Predictions of a model fitted to DFT for materials that may not exist (not calculations):

[ML-RPBE] Rh₄ZnGe₂ [P4/mmm, no. 123], (104) face: adsorption energy of CO calculated with the RPBE functional = -1.8 eV